ML-r²SCAN predicts that the La3Pd12Tb (100) surface in Im-3m has a work function of 3.99 eV.